Machine-learning estimates, not calculations

R-3c AlF3(01-12) on Fd-3m ZnAl2S4(100) / ML-estimated r²SCAN+rVV10 / separation work: 1.28 J/m2
HfRu(110) covered by YB4(110) / ML-estimated r²SCAN+rVV10 / separation work: 4.02 J/m2
PdHg(101) covered by Cr3Si(100) / ML-estimated r²SCAN+rVV10 / separation work: 2.77 J/m2
Pm-3m LaB6(111) on Pbcn CaNb2O6(100) / ML-estimated r²SCAN+rVV10 (remark: this method failed a lab check: work of separation) / separation work: 0.91 J/m2
P212121 ZnO2H2(001) on Pm-3m CsPbF3(110) / ML-estimated r²SCAN+rVV10 / separation work: 0.59 J/m2
Fm-3m Ag(110) on P63/mmc ScTe(10-10) / ML-estimated r²SCAN+rVV10 / separation work: 0.7 J/m2
Zr3Si(100) covered by InBi(001) / ML-estimated r²SCAN+rVV10 / separation work: 2.19 J/m2
ZnGa2S4(100) covered by GdNbO4(010) / ML-estimated r²SCAN+rVV10 / separation work: 0.47 J/m2
ZnAl2Se4(100) covered by LiBr(100) / ML-estimated r²SCAN+rVV10 / separation work: 0.18 J/m2
P-3m1 TiTe2(0001) on Pm-3m VRh3(100) / ML-estimated r²SCAN+rVV10 / separation work: 1.99 J/m2
ThSe2(100) covered by PbSe(100) / ML-estimated r²SCAN+rVV10 / separation work: 0.26 J/m2
Ir(110) covered by Pb(100) / ML-estimated r²SCAN+rVV10 / separation work: 3.04 J/m2